Machine-learning estimates, not calculations

Q: What does surrogate r2SCAN+rVV10 give for cubic aluminum arsenide (110) with a fcc silver(110) overlayer (remark: this method failed a lab check: work of separation)?
A: The work of separation is 1.16 J/m².

Q: What does surrogate r2SCAN+rVV10 give for monoclinic Ni3Sn4(001) with a monoclinic titanium monoxide (20-1) overlayer?
A: The work of separation is 2.52 J/m².